{"compound": "Cu3Ni2Os12N16O6", "space_group": "No. 186", "method": "ML-HSE06", "predicted energy gap [eV]": 0.0}